Within ML-DFT-r2SCAN, Y3Mg2Ni12Ag (F-43m) is found to have an electron-phonon resistivity at 300 K of 22 μΩ·cm.